ML estimates for possibly hypothetical materials

Q: What does ML-r²SCAN+rVV10 shifted to the HSE06 gap give for BiB10TeH10N2 (P1)?
A: The Δn at 589 nm is 0.5.

Q: What does ML-r²SCAN shifted to the HSE06 gap give for AgGeF3 (C2/m, No. 12)?
A: The Δn at 589 nm is 0.13.

Task: estimate the ML-r²SCAN shifted to the HSE06 gap result for LiYMo2S8 (P-1, No. 2).
Answer: Δn at 589 nm 0.4

Q: What does ML-r²SCAN shifted to the HSE06 gap give for Sr2GaInS5 (Cmc21, No. 36)?
A: The Δn at 589 nm is 0.06.

Task: estimate the ML-r²SCAN shifted to the HSE06 gap result for HCa2TcN4 (Pmn21, No. 31).
Answer: Δn at 589 nm 0.13

Task: estimate the ML-r²SCAN+U+rVV10 shifted to the HSE06 gap result for Cs2NaCoCl6 (R3m, No. 160).
Answer: Δn at 589 nm 0.019

Task: estimate the ML-r²SCAN shifted to the HSE06 gap result for Sr2HfBeS5 (Cmc21).
Answer: Δn at 589 nm 0.16

Task: estimate the ML-r²SCAN+rVV10 shifted to the HSE06 gap result for KHg2InS4 (I222).
Answer: Δn at 589 nm 0.3

Task: estimate the ML-r²SCAN+rVV10 shifted to the HSE06 gap result for CsCdInBr4 (P21/m, No. 11).
Answer: Δn at 589 nm 0.08

Task: estimate the ML-r²SCAN shifted to the HSE06 gap result for La2SnO5 (Pnma, No. 62).
Answer: Δn at 589 nm 0.023

Q: What does ML-r²SCAN shifted to the HSE06 gap give for Mg5SiGeN6 (C2/c, No. 15)?
A: The Δn at 589 nm is 0.03.

Task: estimate the ML-r²SCAN+rVV10 shifted to the HSE06 gap result for Cs2Si12B2H12O11 (P-1).
Answer: Δn at 589 nm 0.09

Task: estimate the ML-r²SCAN shifted to the HSE06 gap result for Li2TcO3F3 (P31m).
Answer: Δn at 589 nm 0.11

Task: estimate the ML-r²SCAN+rVV10 shifted to the HSE06 gap result for Rb9FeTe18Os2Pb6 (P31).
Answer: Δn at 589 nm 0.4

Q: What does ML-r²SCAN+U shifted to the HSE06 gap give for Mn9V10O24 (P-1, No. 2)?
A: The Δn at 589 nm is 0.4.

Q: What does ML-r²SCAN+rVV10 shifted to the HSE06 gap give for ZnInBrCl2 (P21/m, No. 11)?
A: The Δn at 589 nm is 0.09.

Task: estimate the ML-r²SCAN shifted to the HSE06 gap result for Cs5K6Rb4O30 (P3m1, No. 156).
Answer: Δn at 589 nm 0.07

Task: estimate the ML-r²SCAN+U+rVV10 shifted to the HSE06 gap result for AgWCl6 (P1, No. 1).
Answer: Δn at 589 nm 0.4

Q: What does ML-r²SCAN shifted to the HSE06 gap + spin-orbit coupling give for BiGaSe (C2/m, No. 12)?
A: The Δn at 589 nm is 0.6.

Task: estimate the ML model of an independent-particle absorption spectrum (r²SCAN+rVV10, shifted to HSE06's gap) result for HgZn2GaSe4 (I-42m, No. 121).
Answer: Δn at 589 nm 0.12

Q: What does ML-r²SCAN+rVV10 shifted to the HSE06 gap give for Ba2CeGaS5 (Cmc21, No. 36)?
A: The Δn at 589 nm is 0.09.

Task: estimate the ML-r²SCAN shifted to the HSE06 gap result for Li3Hg2UTe6 (C2/m).
Answer: Δn at 589 nm 0.6

Task: estimate the ML-r²SCAN shifted to the HSE06 gap + spin-orbit coupling result for HfMgAl2V2Bi2O14 (Pm).
Answer: Δn at 589 nm 0.12

Task: estimate the ML-r²SCAN+U shifted to the HSE06 gap result for Lu2V2O7 (P-1, No. 2).
Answer: Δn at 589 nm 0.5